Surrogate-model predictions for possibly hypothetical materials

compound	symmetry	system	functional	remark	result
cubic LiF(100)/cubic ZnRh2O4(100) heterojunction	-	-	ML-r2SCAN+rVV10 with HSE06 band edges	-	barrier height for holes going from LiF to ZnRh2O4 -2.93 eV
Hg2MnF5·H2O	P21/m	-	ML-HSE06	-	predicted band gap 2.82 eV
hexagonal MoN(10-10)/cubic CaO(100) interface	-	-	ML-r2SCAN+rVV10	this method failed a lab check	work of separation W_sep 1.27 J/m^2
NiNbB4 (010) surface	Pbam	-	ML-r2SCAN	-	surface formation energy 2.54 J/m^2
pyrochlore terbium titanate	-	-	ML-r2SCAN	-	electronic dielectric constant 5.45
CuMn2Ca3Li4Br16	R-3m	-	ML-r2SCAN+U+rVV10	-	conduction-band effective mass 2.8 m0
CrAgF4	Pmna	-	ML-r2SCAN+U	-	conduction-band effective mass 1.74 m0
Fr2SbH	I4mm	(103) surface, from the bulk band edges	ML-HSE06	-	ionization energy 2.63 eV